Estimates from a network trained on simulations for known or invented materials.

ML-r²SCAN run on Sc15AgGe2Pd18 in Pmm2 finished: shear modulus = 33.3 GPa